Machine-learning estimates for possibly hypothetical materials:

| compound | method | remark | φBn [eV] |
|---|---|---|---|
| NdHg(100)/AlInP2(100) [zincblende (110)] | ML-r2SCAN+rVV10 with HSE06 band edges | this method failed a lab check; 4f levels left out | 0.92 |